calcium neodymium telluride CaNd2Te4 in I-42d
functional: ML-HSE06 hybrid DFT
remark: 4f levels left out
predicted band gap: 1.7 eV

calcium platinum oxide Ca4PtO6 in R-3c
functional: ML-HSE06 hybrid DFT
predicted band gap: 4.1 eV

CsMg3ZnAs3 in Pmm2
functional: ML-HSE06 hybrid DFT
predicted band gap: 1.6 eV

lithium sodium sulfate in P31c
functional: ML-HSE06 hybrid DFT
predicted band gap: 7.4 eV

CuIn(PtO3)2 in R-3
functional: ML-HSE06 hybrid DFT
predicted band gap: 1.4 eV

B18F19NO2 in P-1
functional: ML-HSE06 hybrid DFT
predicted band gap: 3.8 eV

Mg2AsPO7 in Cm
functional: ML-HSE06 hybrid DFT
predicted band gap: 6.2 eV

CsC7Bi3 in Pc
functional: ML-HSE06 hybrid DFT
predicted band gap: 0.0 eV

cesium cobalt oxide Cs3CoO3 in P-1
functional: ML-HSE06 hybrid DFT
predicted band gap: 3.3 eV

thallium lanthanum protactinium sulfide Tl3La3PaS8 in P2/c
functional: ML-HSE06 hybrid DFT
predicted band gap: 1.8 eV

SrPbTiSnS6 in P21/m
functional: ML-HSE06 hybrid DFT
predicted band gap: 1.1 eV

EuPt2Ge2 in I4/mmm
functional: ML-HSE06 hybrid DFT
predicted band gap: 0.0 eV

Si9O4N6 in P21
functional: ML-HSE06 hybrid DFT
predicted band gap: 2.3 eV

intermetallic La3AgBi6Pt4 in R3m
functional: ML-HSE06 hybrid DFT
predicted band gap: 0.0 eV

NaMg15Zn15GaS32 in P1
functional: ML-HSEsol
predicted band gap: 3.7 eV

thallium zinc molybdenum fluoride TlZnMoF6 in Imma
functional: ML-HSE06 hybrid DFT
predicted band gap: 3.6 eV

Be4Zn2Ge5N2 in Amm2
functional: ML-HSE06 hybrid DFT
predicted band gap: 0.0 eV

copper magnesium gallium telluride CuMg2GaTe4 in I-4
functional: ML-DD-r²SCANH with spin-orbit coupling
predicted band gap: 2.0 eV

barium calcium zirconium oxide Ba4CaZr5O15 in Cmmm
functional: ML-HSE06 hybrid DFT
predicted band gap: 4.7 eV

Cs2RbGdBeAs2O9 in P-1
functional: ML-HSE06 hybrid DFT
predicted band gap: 5.8 eV

Y2S(CN2)2 in C2/c
functional: ML-HSE06 hybrid DFT
predicted band gap: 3.8 eV

zinc nickel oxide ZnNiO3 in P63/mmc
functional: ML-GW (G0W0 from r²SCAN)
predicted band gap: 1.8 eV

BiGa3S6F2 in Cmmm
functional: ML-G0W0 with spin-orbit coupling
predicted band gap: 1.6 eV

dysprosium rhodium boride DyRh3B2 in P6/mmm
functional: ML-HSE06 hybrid DFT
remark: 4f levels left out
predicted band gap: 0.0 eV

Sm2Te4O11 in C2/c
functional: ML-HSE06 hybrid DFT
remark: 4f levels left out
predicted band gap: 4.6 eV

BeMo2O4(AsO4)2 in P21/c
functional: ML-DD-RSH-CAM with spin-orbit coupling
predicted band gap: 6.3 eV

PbB12H12 in P-3
functional: ML-HSE06 hybrid DFT
predicted band gap: 4.6 eV

AlSb2Te3 in P-3m1
functional: ML-HSE06 hybrid DFT
predicted band gap: 0.0 eV

Mg3F8·12H2O in P-1
functional: ML-HSE06 hybrid DFT
predicted band gap: 7.6 eV

BaSrZrNbO6 in F-43m
functional: ML-HSE06 hybrid DFT
predicted band gap: 0.0 eV

Ba3Sr5Bi2S3F16 in R3
functional: ML-HSE06 hybrid DFT
predicted band gap: 4.1 eV

lanthanum chromium niobium oxide La7CrNb8O32 in C2
functional: ML-HSE06 hybrid DFT
predicted band gap: 4.2 eV